Rough figures, taken from calculations and perturbed at random

Formula  Space group  System  Functional  Remark  Result
rock salt TiC  -  Ti-vacancy-assisted migration of Ti-site Cu  approximate r2SCAN meta-GGA  The search reached its limit of time before it had tried every likely hop, so a lower path is likelier than usual; The C atoms round a vacancy of Ti can bond to each other in many ways, of which a search meets only some  3D migration barrier 4.89 eV
bulk 2H-WSe₂  -  interstitial Na (Naᵢ) diffusion, q=+1  approximate r2SCAN meta-GGA  r2SCAN's barrier changed by -0.11 eV from the smaller supercell to the larger, so it may not be converged in the cell's size  migration barrier in the (0 0 1) plane 0.67 eV
GaP  F-43m  As migration by the interstitial mechanism, zinc-blende, charge -1  approximate r2SCAN meta-GGA  -  3D migration barrier 1.54 eV
fluorite-type CaF₂  -  interstitial Pt (Ptᵢ) diffusion, q=+2  approximate r2SCAN meta-GGA  -  3D migration barrier 1.84 eV
diamond-cubic C  -  interstitial In (Inᵢ) diffusion, q=+1  approximate r2SCAN meta-GGA  In r2SCAN a form with the displaced host atom further from the guest, or the host further rearranged, lies up to 0.6 eV below the lowest compact form; At the highest saddle the closed shell isn't the lowest electronic state; If the spin changes on the way, to 2 unpaired electrons, the barrier in r2SCAN could be as low as 4.68 eV; If the spin changes on the way, to 2 unpaired electrons, the barrier in HSE06 could be as low as 4.81 eV  3D migration barrier 4.88 eV
rhombohedral LaAlO₃  -  O-vacancy-assisted migration of O-site S, q=+2  approximate r2SCAN meta-GGA  -  3D migration barrier 0.76 eV
wurtzite BeO  -  interstitial F (Fᵢ) diffusion, q=+1  approximate r2SCAN meta-GGA  At the highest saddle the closed shell isn't the lowest electronic state  3D migration barrier 2.3 eV
InP  -  interstitial Si (Siᵢ) diffusion, q=+2  approximate HSE06 hybrid DFT  -  3D migration barrier 0.97 eV
bulk 2H-WS₂  -  interstitial Fe (Feᵢ) diffusion, q=+1, unpaired electrons: 3  approximate r2SCAN meta-GGA  -  migration barrier in the (0 0 1) plane 0.6 eV
bcc Ta  -  Ta-vacancy-assisted migration of Ta-site Al  approximate r2SCAN meta-GGA  -  3D migration barrier 0.57 eV
bulk 2H-MoS₂  -  interstitial Co (Coᵢ) diffusion, q=+1, unpaired electrons: 2  approximate HSE06 hybrid DFT  -  migration barrier in the (0 0 1) plane 0.76 eV
zinc blende BN  -  interstitial Fe (Feᵢ) diffusion, q=0, unpaired electrons: 2  approximate r2SCAN meta-GGA  -  3D migration barrier 1.28 eV
CdTe  -  interstitial B (Bᵢ) diffusion, q=+1  approximate r2SCAN meta-GGA  -  3D migration barrier 0.16 eV
hexagonal La₂O₃  -  interstitial Pd (Pdᵢ) diffusion, q=0  approximate HSE06 hybrid DFT  -  migration barrier in the (0 0 1) plane 0.02 eV
Mo  -  Mo-vacancy-assisted migration of Mo-site vanadium  approximate r2SCAN meta-GGA  -  3D migration barrier 1.15 eV
rock salt TaC  -  interstitial F (Fᵢ) diffusion  approximate r2SCAN meta-GGA  -  3D migration barrier 1.53 eV
SrTiO3  I4/mcm  Ni migration by the interstitial mechanism, tetragonal, charge +2  approximate HSE06 hybrid DFT  At the highest saddle the closed shell isn't the lowest electronic state; If the spin changes on the way, to 2 unpaired electrons, the barrier in r2SCAN could be as low as 1.77 eV; If the spin changes on the way, to 2 unpaired electrons, the barrier in HSE06 could be as low as 1.78 eV  3D migration barrier 3.16 eV